# Properties predicted by machine learning (not simulated directly)

We ran ML-HSE06 on Ca₃TeSe₂ in P6₃/mmc, No. 194 and found that its predicted band-gap energy is 2.31 eV.